Crystal; Space group; Case; Method; Remark; Result
Cd₄Te₃Se; Pmm2; O_Se defect; an ML model of the study of a defect (r2SCAN+rVV10, against HSE06's band edges); further charges may be stable; defect's formation energy in mid-gap, under the growth that favours it 1.13 eV
CuPd (110)/YVO₄ (110) interface; -; -; ML-r2SCAN+rVV10 with HSE06 band edges; -; electron barrier 0.52 eV